# Output of a DFT surrogate for real and hypothetical materials

Calculations on ordered In<sub>2.5</sub>Al<sub>0.5</sub>O<sub>2</sub> (P-3m1, trigonal) with ML-DFT (r2SCAN) yield a reflectivity at the dip of 47 %.